## monoclinic Zn2P2O7 (C2/m), N_O
ML-r2SCAN with HSE06 band edges results
remark: further charges may be stable
trap depth E_c − E_t (0/−): 4.22 eV

## trigonal CsK2Ho(PO4)2 (P-3m1), Mn_Ho
ML-hybrid DFT (HSE06) results
remark: further charges may be stable; 4f levels left out
trap depth E_c − E_t (0/−): 4.32 eV